Surrogate-model predictions

ML-r2SCAN+rVV10 run on LaRh (010)/RuAl (100) interface finished: work per unit area to separate the interface into two free surfaces = 3.2 J m⁻²